# Properties predicted by machine learning for possibly hypothetical materials

[ML-r2SCAN+rVV10] rhombohedral CuAlO2(01-12)/TaON(100): dipole-induced potential shift at the interface = -0.68 eV